| formula | theory | remark | εs |
|---|---|---|---|
| amorphous Pt59Y41 oxide | ML-r²SCAN | a learned potential made the glass | 15.8 |
| non-crystalline Ge0.42As0.19Te0.05S0.34 | ML-r²SCAN | a learned potential made the glass | 17.2 |
| non-crystalline Al0.66Ca0.22Si0.12O1.45 | ML-r²SCAN | a learned potential made the glass | 8.6 |
| non-crystalline HfSiOxNy (Hf:Si = 68:32, O:N = 95:5) | ML-r²SCAN | a learned potential made the glass | 13.2 |